# Predictions of a model fitted to DFT for real and hypothetical materials (not first-principles results)

When SrAl2S4 in I-4 is calculated with ML-r²SCAN+rVV10, the effective mass of electrons is 0.63 m₀.
We ran ML-r²SCAN on SrNbF7 in Fd-3m and found that its effective mass of electrons is 21.2 m₀.
We ran ML-r²SCAN+U on Hf2Zr2Ti3Sn3O20 in Cc and found that its effective mass of electrons is 3.4 m₀.
When Li13P4N10Br3 in Fm-3m is calculated with ML-r²SCAN, the effective mass of electrons is 0.60 m₀.
We ran ML-r²SCAN+rVV10 on InHF2 in Pnma and found that its effective mass of electrons is 0.51 m₀.
We ran ML-r²SCAN+rVV10 on InAs3O6 in P-1 and found that its effective mass of electrons is 1.32 m₀.
We ran ML-r²SCAN+rVV10 on SmZn2In2Te3IrSe3 in Cmcm and found that its effective mass of electrons is 0.45 m₀.
We ran ML-r²SCAN on ScAlTiO5 in Cmc21 and found that its effective mass of electrons is 3.5 m₀.
When Zn2Ge5N8 in Cmc21 is calculated with ML-r²SCAN, the effective mass of electrons is 0.231 m₀.
We ran ML-r²SCAN on ZnYO(FeO3) in Pnma and found that its effective mass of electrons is 10.8 m₀.
We ran ML-r²SCAN+U on SrRb2CoF8 in R-3m and found that its effective mass of electrons is 23.0 m₀.
When B6H13C6N3O in P21/c is calculated with ML-r²SCAN+rVV10, the effective mass of electrons is 5.8 m₀.
We ran ML-r²SCAN+rVV10 on Rb9Zn3Pb4Se2I19 in Cmce and found that its effective mass of electrons is 0.70 m₀.
We ran ML-r²SCAN on Ca2(CBr2)Cl2 in C2/m and found that its effective mass of electrons is 1.53 m₀.
When In2Sn3Se7 in P21/m is calculated with ML-r²SCAN, the effective mass of electrons is 0.42 m₀.
When Ga2InTiS5 in Cmc21 is calculated with ML-r²SCAN+rVV10, the effective mass of electrons is 2.62 m₀.